Surrogate-model predictions

formula	method	work of separation [J/m²]
SrAs(10-10) (P-62m)/ZnRh2O4(110) (Fd-3m)	ML-estimated r²SCAN+rVV10	3.39
NaTlO2(10-14) (R-3m)/CaF2(111) (Fm-3m)	ML-estimated r²SCAN+rVV10	0.48